1. Ag1 Ca1 In1 Sr1 (space group F-43m): ML-r2SCAN meta-GGA K/G 2.4
2. Ga1 Ni1 Pd1 Zr1 (space group I-4m2): ML-r2SCAN meta-GGA K/G 5.6